These calculated values have been blurred a little, so none is exact.

The approximate r²SCAN number for the interface segregation energy E_seg with respect to bulk Ge of Pb in place of Ge or Si at the interface of Ge on Si0.25Ge0.75(001) (1.59×10¹⁴ per cm²) (remark: the alloy is an ordered stand-in) is -0.02 eV.
Using approximate r²SCAN, we find that the interface segregation energy with respect to a bulk-like site in GaN for Be substituting for Al or Ga at the AlN/GaN(0001) interface (2.85×10¹⁴ cm⁻²) is -0.07 eV.
For the interface segregation energy with respect to a bulk-like site in In0.25Ga0.75N for Mg substituting for Ga or In at the In0.25Ga0.75N/GaN(0001) interface (2.85×10¹⁴ cm⁻²), the approximate HSE value is 0.0 eV.
Result for the GaP/Si(001) heterojunction with C replacing an interfacial Si atom (0.84×10¹⁴ cm⁻²), approximate r²SCAN level, interface segregation energy E_seg with respect to bulk Si: about -0.31 eV.
Applied to interstitial sodium at the interface of Si0.5Ge0.5 grown on (111)-oriented silicon (0.65×10¹⁴ cm⁻²) (remark: the alloy is an ordered stand-in), approximate r²SCAN gives the interface segregation energy with respect to a bulk-like site in Si0.5Ge0.5 as about -0.07 eV.
